Surrogate-model predictions

P-43n Ag3PO4(110) on P42/mnm GeO2(110) | estimated r2SCAN+rVV10 | work of separation: 0.58 J/m²